Estimated by a model fitted to DFT

* diamond cubic Si (space group Fd-3m), one Mn atom in an interstitial position immediately neighbouring Ag occupying one Si site: surrogate HSE06 (remark: shallow levels aren't counted) transition level for 0/-1 relative to the VBM 0.97 eV